A fitted model's guesses for materials that may not exist:

We ran ML-DFT-r2SCAN on KZn4(BO3)3 (P2/c, No. 13) and found that its Debye temperature is 347 K.
We ran ML-DFT-r2SCAN on ScPd$_3$P$_2$ (C2/m) and found that its ħω_p (max) is 2.9 eV.
We ran ML-r2SCAN shifted to the HSE06 gap on Ba$_7$Sr$_5$Mo$_4$N$_{16}$ (P2$_1$) and found that its threshold energy for direct absorption of 10 per micrometer is 3.6 eV.
We ran ML-DFT-r2SCAN on Ba$_5$Ge$_2$N$_6$ (C2/m) and found that its V/N is 20 Å³ per atom.
We ran ML-DD-r2SCANH with spin-orbit coupling on GdTa8Ti8In7O48 (P42nm) and found that its DD-r²SCANH E$_g$(min. direct) − E$_g$(fundamental) is 0.01 eV.
When Ti$_4$CON$_2$ (P2/m) is calculated with ML-DFT-r2SCAN, the Debye temperature is 893 K.
When a film of cubic MgAu(110) on tetragonal TiGa$_3$(112) is calculated with ML-r2SCAN+rVV10, the contact potential across the interface is 0.0 eV.
We ran ML-r2SCAN+U on LaFeAsO$_6$ (P312) and found that its phonon free energy at 600 K is -41 meV/atom.
We ran ML-r2SCAN+rVV10 with HSE06 band edges on interstitial P in Ga4As3P (P-43m) (in the growth that favours it most) (remark: further charges may be stable) and found that its ΔE$_f$(q = +1) with the Fermi energy at the VBM is 3.0 eV.
We ran ML-r2SCAN shifted to the HSE06 gap on Na$_2$PaMoO$_6$ (R$\bar{3}$) and found that its 589 nm absorption coefficient due to k-conserving transitions is 11 per μm.
We ran ML-DFT-r2SCAN on MnGe (P2$_1$3) (remark: probably metallic, and in good metals electrons carry most of the heat) and found that its minimum lattice contribution to the thermal conductivity is 1.0 W/(m K).
When La$_2$OS$_2$ (P2$_1$/c) is calculated with ML-DFT-r2SCAN, the clamped-ion polarisability is 16 Å³ per formula unit.
When ZrNi5Ge (P4/mmm) is calculated with ML-DFT-r2SCAN, the longitudinal sound velocity is 5.6 km/s.
When Sr$_2$Y$_4$Sb$_3$As$_2$ (P$\bar{6}$m2) is calculated with ML-r2SCAN+rVV10, the absorptive part ε$_2$ of the interband dielectric function averaged from 800 to 2500 nm is 5.
We ran ML-r2SCAN+rVV10 on InGa$_3$Ge$_6$S$_{18}$ (P$\bar{1}$) and found that its estimated volumetric deformation potential of the energy gap is -0.4 eV.
When a film of fcc Pb(100) on orthorhombic AlGaN$_2$(110) [wurtzite (10-10)] is calculated with ML-r2SCAN+rVV10, the minimum atom–atom distance between film and substrate is 2.4 Å.